Estimates for ideal, clean interfaces

ML-r2SCAN+rVV10 predicts that a film of Ir(001) on NiGe(111) (remark: this method has passed no lab check, and failed one on pairs that react) has an interfacial work of separation of 4.33 J/m2.
ML-r2SCAN+rVV10 predicts that Fm-3m K2S(111) on R-3m Bi2Te2Se(0001) has an interfacial work of separation of 0.23 J/m2.
ML-r2SCAN+rVV10 gives CuMnAs(001)/Ni<sub>3</sub>Si(100) an interfacial work of separation of 4.21 J/m2.
ML-r2SCAN+rVV10 predicts that LaRh<sub>2</sub>(111)/InPS<sub>4</sub>(100) (remark: this method failed a lab check: work of separation) has an interfacial work of separation of 3.07 J/m2.
ML-r2SCAN+rVV10 predicts that Na<sub>2</sub>S(111)/La<sub>2</sub>O<sub>2</sub>Te(102) has an interfacial work of separation of 0.57 J/m2.
ML-r2SCAN+rVV10 predicts that TbHg(110)/Ca<sub>3</sub>SiO(001) (remark: this method failed a lab check: work of separation) has an interfacial work of separation of 1.43 J/m2.
ML-r2SCAN+rVV10 gives NdScO<sub>3</sub>(100)/CaTiO<sub>3</sub>(001) an interfacial work of separation of 2.8 J/m2.
ML-r2SCAN+rVV10 gives In(101) on Ta-ended Ta2N(10−11) (ε-Fe2N structure) (remark: this method has passed no lab check, and failed one on pairs that react) an interfacial work of separation of 3.11 J/m2.
ML-r2SCAN+rVV10 predicts that TiB<sub>2</sub>(10-12)/TiRu(100) has an interfacial work of separation of 5.41 J/m2.
ML-r2SCAN+rVV10 gives AlInN<sub>2</sub>(100) [wurtzite (11-20)]/SrZnO<sub>2</sub>(001) an interfacial work of separation of 2.49 J/m2.
ML-r2SCAN+rVV10 gives InTe(111)/Ga<sub>2</sub>AsP(100) [zincblende (110)] (remark: this method failed a lab check: work of separation) an interfacial work of separation of 0.75 J/m2.
ML-r2SCAN+rVV10 predicts that Ti<sub>2</sub>C(100)/cubic CdSe(100) (remark: this method failed a lab check: work of separation) has an interfacial work of separation of 2.41 J/m2.
ML-r2SCAN+rVV10 gives Hf<sub>2</sub>Ge(112)/WTe<sub>2</sub>(001) an interfacial work of separation of 1.2 J/m2.
ML-r2SCAN+rVV10 predicts that NiBr<sub>2</sub>(0001)/hexagonal GaN(0001)B has an interfacial work of separation of 0.52 J/m2.
ML-r2SCAN+rVV10 gives ferroelectric orthorhombic HfO<sub>2</sub>(210)/monoclinic HfZrO<sub>4</sub>(102) [ferroelectric hafnia (210)] an interfacial work of separation of 3.29 J/m2.
ML-r2SCAN+rVV10 gives YAg(100)/TiSe<sub>2</sub>(0001) an interfacial work of separation of 2.78 J/m2.
ML-r2SCAN+rVV10 predicts that MnSb(10-10)/AgCuS(010) (remark: this method failed a lab check: work of separation) has an interfacial work of separation of 1.01 J/m2.
ML-r2SCAN+rVV10 gives P3121 BeF2(10-11) on P21/c NdCuS2(001) an interfacial work of separation of 0.84 J/m2.
ML-r2SCAN+rVV10 predicts that P4/nmm PbClF(001) on P4mm BaTiO3(100) has an interfacial work of separation of 0.77 J/m2.
ML-r2SCAN+rVV10 predicts that Au(100)/YPd<sub>3</sub>(110) has an interfacial work of separation of 3.03 J/m2.
ML-r2SCAN+rVV10 predicts that Pm-3m MgAu(100) on Pmmn TaNi3(100) has an interfacial work of separation of 2.99 J/m2.
ML-r2SCAN+rVV10 gives LaRh<sub>2</sub>(100)/PtGe(001) an interfacial work of separation of 3.03 J/m2.
ML-r2SCAN+rVV10 predicts that Cu<sub>3</sub>Sn(001)/Nb<sub>5</sub>Se<sub>4</sub>(110) has an interfacial work of separation of 1.15 J/m2.
ML-r2SCAN+rVV10 gives Fd-3m HfMo2(110) on Pm-3n Nb3Te(110) an interfacial work of separation of 6.45 J/m2.